# Surrogate-model predictions for known or invented materials (not simulated directly)

[ML-r²SCAN] V2MoB4 (Immm, no. 71): plasma energy ħω_p (r2SCAN) = 5.08 eV
[ML-DD-RSH-CAM] Ba4SbAsO (P-1, no. 2), oxygen vacancy defect (Vac_O) (remark: further charges may be stable): (+/0) charge transition level above the VBM = 1.42 eV
[ML-r2SCAN with HSE06 band edges] triclinic bismuth niobate, sulfur dopant on an oxygen site (S_O), in the growth regime where the defect forms most readily (remark: further charges may be stable): formation energy ΔEf with the Fermi level at the center of the bandgap = 2.07 eV
[ML-r2SCAN+D3] amorphous Te-Se-Ge-As (22 at.% Se, 17 at.% Ge and 5 at.% As, balance Te) (remark: a learned potential made the glass): estimated Eg (without band tails) = 1.11 eV
[ML-r2SCAN and r2SCAN+rVV10] Ag2CdPbS4 (Pc, no. 7): low-frequency dielectric constant = 12.1
[ML-r2SCAN+rVV10 with HSE06 band edges] LiDyS2 (R-3m), Li vacancy, in the growth that favours it most (remark: further charges may be stable): formation energy ΔEf with the Fermi level at the center of the bandgap = 0.37 eV
[an ML model of the study of adsorption in HSE06+D4 (starting from r2SCAN+rVV10's structures)] ordered In0.4Ga0.6As (Pmn21, no. 31), (010) facet: ΔE_S* (HSE06+D4) = 0.00 eV
[ML-r2SCAN+U and HSE06] Ba5La4Ti6Fe10O38 (P21, no. 4): low-frequency dielectric constant = 48.0
[ML-r²SCAN] HfW2 in contact with InGaP2(110): interface energy = 0.22 J/m²
[ML-r²SCAN] Ti8Ni13Sb8 (F-43m), (311) surface: surface energy γ = 1.72 J/m²
[ML-r²SCAN] SrCo2P2N (I4/mmm, no. 139), (213) facet: surface energy γ = 1.22 J/m²
[ML-r²SCAN] Fe53Rh (R32, no. 155), (01-12) facet: surface energy γ = 2.41 J/m²
[ML-r²SCAN] LiZr2Ta2C3O2 (R-3m, no. 166), (10-11) facet: vacuum work function = 3.44 eV
[ML-r2SCAN+U] MnNiPdF6 (P42nm, no. 102): shear modulus μ = 27.5 GPa
[ML-r2SCAN+rVV10] NRb4VO3 (Pbcm, no. 57): electron effective mass = 0.99 m₀
[ML-r2SCAN+rVV10 with HSE06 band edges] cubic RbCl(100) on tetragonal SnO2(100): hole barrier from RbCl into SnO2 = 0.49 eV
[ML-r2SCANh] Ba3Al4Ga2Se6S3O3 (P-1): electronic contribution to the dielectric constant = 4.22
[ML-r²SCAN] ZnCu6Ni2Sn3O12 (P-1, no. 2), (101) facet: surface energy γ = 0.84 J/m²
[ML-r2SCAN+rVV10] monolayer PdS2 on Ir(111): work of separation without relaxation = 1.95 J/m²
[ML-r2SCAN and r2SCAN+rVV10] Sr2ZnP2 (Cmc21, no. 36): low-frequency dielectric constant = 15.9
[ML-r2SCAN+rVV10] ordered LiIn0.5Al0.5Te2 (I-4, no. 82): isotopically pure average lattice thermal conductivity at 300 K (r2SCAN, BTE) = 4.8 W/(m K)
[ML-r²SCAN] FeNi4Rh4 (I4/mmm): ħω_p = 4.97 eV
[an ML model of a dielectric-dependent hybrid with spin–orbit coupling] β-Al0.75Ga1.25O3–β-Al1.25In0.25Ga0.5O3 heterointerface, (010) orientation, at the in-plane lattice constant of β-In0.25Ga1.75O3 (remark: this method failed a lab check): hole barrier from β-Al0.75Ga1.25O3 into β-Al1.25In0.25Ga0.5O3 = 0.17 eV
[ML-r2SCAN with HSE06's shift] amorphous Y84Ni16 oxynitride with 29% N (remark: a learned potential made the glass; this method failed a lab check): estimated Tauc-plot optical bandgap = 3.17 eV
[an ML model of a dielectric-dependent hybrid with spin–orbit coupling] YInO3–LaScO3 heterointerface, (001) orientation, at the in-plane lattice constant of SrTiO3 (remark: this method failed a lab check): hole barrier from YInO3 into LaScO3 = 0.17 eV
[ML-r²SCAN] Zr3W2 (R3m, no. 160): bulk modulus B0 = 142 GPa
[ML-r2SCAN+U] GdMo16O44 (I41cd, no. 110): electron effective mass = 1.84 m₀
[ML-r²SCAN] NaCuMnSe2 (P3m1, no. 156), (20-21) facet: surface energy γ = 0.38 J/m²
[ML-r2SCAN+rVV10 with HSE06 band edges] orthorhombic Bi2SiO5(100) on cubic Si(111), fit 2: hole barrier from Bi2SiO5 into Si = -2.14 eV
[ML-HSE] Mg7Bi2Te2Se8 (Cmcm): electronic contribution to the dielectric constant = 8.8
[ML-r2SCAN with HSE06 band edges] NaBaUN3 (C2/c, no. 15), sodium self-interstitial (Na_i) (remark: further charges may be stable): (0/-) charge transition level above the VBM = 2.21 eV
[ML-r²SCAN] Ca24Sc16Ti5Al6Ga4 (R3, no. 146): ħω_p = 1.02 eV